Machine-learned estimates follow: all values approximate what the named method would give, and none is a calculation or measurement. Some random noise has been added.

The entry for Te at a site normally held by Si at the interface of Si(111) with an overlayer of TiCu2Al (remark: an idealized interface) records the ML-estimated r2SCAN best-site segregation energy as -1.91 eV.
For interstitial Fe at an interface site in the YGa2 (relaxed from COD 1523117)/Si(001) stack (remark: an idealized interface), the interface segregation energy (referenced to the dopant inside the semiconductor, negative if the best interface site attracts it) expected from ML-estimated r2SCAN is -2.2 eV.
For the interfacial dopant segregation energy of the Pt_i defect at the interface between amorphous SiO2 and Si(001) (remark: an idealized interface; a learned potential made the glass), ML-estimated r2SCAN yields -0.7 eV.
As for the ZrSi2/SiGe(001) interface with the Bi-on-Si substitution (remark: an idealized interface), the interfacial segregation energy with ML-estimated r2SCAN comes out at -1.1 eV.
Applied to a single Ta interstitial located at the Si(111)/Mo3Ge boundary (remark: an idealized interface), ML-estimated r2SCAN gives the interface segregation energy (referenced to the dopant inside the semiconductor, negative if the best interface site attracts it) as -2.4 eV.
For the Mn interstitial at the Si(111) face beneath a layer of Au (remark: an idealized interface), the segregation energy (best interface site versus semiconductor bulk, negative values favour pile-up) expected from ML-estimated r2SCAN is about -1.2 eV.
Estimated minimum segregation energy (interface minus semiconductor interior, at the most favourable site) for one Mn atom in an interstitial position placed at the Er5Si3-on-SiGe(001) interface (remark: an idealized interface) (ML-estimated r2SCAN): -2.24 eV.
Result for P substituting for Si at the junction of Cr and SiGe(110) (remark: an idealized interface), ML-estimated r2SCAN level, solute segregation energy (energy with the dopant at its preferred interface site less that with it in the semiconductor): -0.8 eV.
According to ML-estimated r2SCAN, the interface segregation energy (referenced to the dopant inside the semiconductor, negative if the best interface site attracts it) for an interstitial Au atom at the buried interface of ZrGe2-covered SiGe(110) (remark: an idealized interface) equals -2.60 eV.
